Hf3ON (C222, orthorhombic) by ML-r²SCAN (remark: without LO-TO splitting) -> highest zone-center phonon frequency 576 cm-1
LiV4O4F (I4/m, tetragonal) by ML-r2SCAN+U (remark: without LO-TO splitting) -> highest zone-center phonon frequency 539 cm-1
Zr6Ga2O (Fm-3m, cubic) by ML-r²SCAN (remark: without LO-TO splitting) -> highest zone-center phonon frequency 420 cm-1
Lu2TeSeS (Pmn21) by ML-r2SCAN+rVV10 (remark: without LO-TO splitting) -> highest zone-center phonon frequency 298 cm-1
BaOsIrO6 (P312, trigonal) by ML-r²SCAN (remark: without LO-TO splitting) -> highest zone-center phonon frequency 716 cm-1
Sr2(NO3)(OH)3 (P-62m, hexagonal) by ML-r²SCAN (remark: without LO-TO splitting) -> highest zone-center phonon frequency 3775 cm-1
C4H7GaO8 (Ibam, orthorhombic) by ML-r2SCAN+rVV10 (remark: without LO-TO splitting) -> highest zone-center phonon frequency 3528 cm-1
Gd2GePt2W4O21 (P-1) by ML-r²SCAN (remark: without LO-TO splitting) -> highest zone-center phonon frequency 955 cm-1
ScSiF7 (P21, monoclinic) by ML-r²SCAN (remark: without LO-TO splitting) -> highest zone-center phonon frequency 801 cm-1
KPbLaCl6 (P42nm, tetragonal) by ML-r2SCAN+rVV10 (remark: without LO-TO splitting) -> highest zone-center phonon frequency 249 cm-1
YAgF6 (R-3) by ML-r²SCAN (remark: without LO-TO splitting) -> highest zone-center phonon frequency 555 cm-1
Ba3Mn3Ni2Pd2F30 (Fm-3m, cubic) by ML-PBEsol+U (remark: without LO-TO splitting) -> highest zone-center phonon frequency 673 cm-1
In2WO6 (P2/c, monoclinic) by ML-r²SCAN (remark: without LO-TO splitting) -> highest zone-center phonon frequency 861 cm-1
ZnY2RuO6 (R3, rhombohedral) by ML-r²SCAN (remark: without LO-TO splitting) -> highest zone-center phonon frequency 656 cm-1
NbPH12N6F4 (R32) by ML-r²SCAN (remark: without LO-TO splitting) -> highest zone-center phonon frequency 3535 cm-1
AlPS (Pca21, orthorhombic) by ML-r²SCAN (remark: without LO-TO splitting) -> highest zone-center phonon frequency 494 cm-1
Ba2MgAs2 (Ibam) by ML-r2SCAN+rVV10 (remark: without LO-TO splitting) -> highest zone-center phonon frequency 287 cm-1
MnZnAlF6 (I-4m2) by ML-r2SCAN+U (remark: without LO-TO splitting) -> highest zone-center phonon frequency 606 cm-1
Cs2In2(Se4O10)(SeO3)2 (P-1) by ML-r²SCAN (remark: without LO-TO splitting) -> highest zone-center phonon frequency 882 cm-1
AlTlFeS (I222) by ML-r²SCAN (remark: without LO-TO splitting) -> highest zone-center phonon frequency 405 cm-1
Mg2ZnSnTe2S2 (Fmm2) by ML-r²SCAN (remark: without LO-TO splitting) -> highest zone-center phonon frequency 315 cm-1
BaSrAsF (P-1, triclinic) by ML-PBEsol+U (remark: without LO-TO splitting) -> highest zone-center phonon frequency 248 cm-1
CuAlTeSe (Cc, monoclinic) by ML-r2SCAN+rVV10 (remark: without LO-TO splitting) -> highest zone-center phonon frequency 351 cm-1
C22H30MgO10 (P-1, triclinic) by ML-HSE06 (remark: without LO-TO splitting) -> highest zone-center phonon frequency 3435 cm-1
NaLiTi4V6O24 (R-3c) by ML-r²SCAN (remark: without LO-TO splitting) -> highest zone-center phonon frequency 1035 cm-1
GdNiB5O10 (P21/c) by ML-r²SCAN (remark: without LO-TO splitting) -> highest zone-center phonon frequency 1380 cm-1
MgWO3F2 (Ama2, orthorhombic) by ML-HSE06 (remark: without LO-TO splitting) -> highest zone-center phonon frequency 1005 cm-1
Ac2Bi4O9 (P21/c, monoclinic) by ML-r²SCAN (remark: without LO-TO splitting) -> highest zone-center phonon frequency 611 cm-1
Ba2CaIn6O12 (R-3c, rhombohedral) by ML-r²SCAN (remark: without LO-TO splitting) -> highest zone-center phonon frequency 629 cm-1
SrGa2Te2Se2 (Cccm, orthorhombic) by ML-r2SCAN+rVV10 (remark: without LO-TO splitting) -> highest zone-center phonon frequency 268 cm-1
Ag2BiBTe4 (I-4, tetragonal) by ML-r²SCAN (remark: without LO-TO splitting) -> highest zone-center phonon frequency 519 cm-1
Lu3ZrNb3Pb3O14 (P1, triclinic) by ML-r²SCAN (remark: without LO-TO splitting) -> highest zone-center phonon frequency 756 cm-1